Estimated by a model fitted to DFT

compound	method	remark	work of separation [J/m²]
Fm-3m Pb(111) on Imm2 Cu2GeTe3(101)	ML-r2SCAN+rVV10	-	0.81
rhombohedral SbI$_{3}$(0001) on trigonal MgI$_{2}$(0001)	ML-r2SCAN+rVV10	-	0.21
cubic Ir$_{3}$Ge$_{7}$(100) on tetragonal SnO(001)	ML-r2SCAN+rVV10	this method failed a lab check: work of separation	0.64
orthorhombic PbZrO$_{3}$(001) on tetragonal Ba$_{3}$In$_{2}$O$_{6}$(001)	ML-r2SCAN+rVV10	-	2.67
tetragonal TiH$_{2}$(101) on orthorhombic NiSi(001)	ML-r2SCAN+rVV10	-	2.67
rhombohedral KErS$_{2}$(0001) on tetragonal Ga$_{2}$Te$_{5}$(100)	ML-r2SCAN+rVV10	-	0.35
Be(0001)/Ta-terminated Ta$_{2}$N(0001) interface	ML-r2SCAN+rVV10	this method has passed no lab check, and failed one on pairs that react	4.69
hexagonal Hf(0001) on orthorhombic Sr$_{2}$Sn(101)	ML-r2SCAN+rVV10	this method failed a lab check: work of separation	1.89
rhombohedral PdCoO$_{2}$(0001) on tetragonal V$_{3}$B$_{2}$(110)	ML-r2SCAN+rVV10	-	6.01
hexagonal SrAg$_{5}$(0001) on cubic MgAl$_{2}$O$_{4}$(111)	ML-r2SCAN+rVV10	this method failed a lab check: work of separation	2.29
CsCl-type YbIn(110) on tetragonal W$_{2}$B(001)	ML-r2SCAN+rVV10	-	3.2
cubic YB$_{6}$(111) on hexagonal MoC(10$\bar{1}$0)	ML-r2SCAN+rVV10	-	3.76
L21 Co$_{2}$FeAl(110) on tetragonal AgGaS$_{2}$(101)	ML-r2SCAN+rVV10	this method failed a lab check: work of separation	1.84
cubic LaPt$_{2}$(110) on orthorhombic Bi$_{2}$S$_{3}$(100)	ML-r2SCAN+rVV10	this method failed a lab check: work of separation	1.53
Pm-3m HfIr3(111) on Pm-3m PrMg(111)	ML-r2SCAN+rVV10	-	3.75
rhombohedral RbTmO$_{2}$(10$\bar{1}$4) on rhombohedral MgAl$_{2}$Se$_{4}$(0001)	ML-r2SCAN+rVV10	-	0.31
tetragonal InGaP$_{2}$(100) [zincblende (110)] on 2H-AgAlO$_{2}$(10$\bar{1}$0)	ML-r2SCAN+rVV10	-	0.82
cubic HfRu(110) on hexagonal Ti(10$\bar{1}$1)	ML-r2SCAN+rVV10	-	4.54
cubic BaZrO$_{3}$(110) on zinc-blende BeTe(110)	ML-r2SCAN+rVV10	-	1.64
hcp Os(0001) on monoclinic MgWO$_{4}$(110)	ML-r2SCAN+rVV10	this method failed a lab check: work of separation	1.35
ε-GaSe(0001) on tetragonal BiOCl(001)	ML-r2SCAN+rVV10	-	0.19
cubic Laves phase YPt$_{2}$(110) on zinc-blende BeTe(110)	ML-r2SCAN+rVV10	this method failed a lab check: work of separation	1.5
C49 ZrSi$_{2}$(021) on cubic Si(110)	ML-r2SCAN+rVV10	this method failed a lab check: work of separation	2.34
Fm-3m Ag(111) on Ibam Ba2ZnBi2(011)	ML-r2SCAN+rVV10	this method failed a lab check: work of separation	1.19